formula; functional; remark; work of separation [J/m²]
Ru(0001) in contact with CaF2(110); ML-r2SCAN+rVV10; this method failed a lab check; 0.60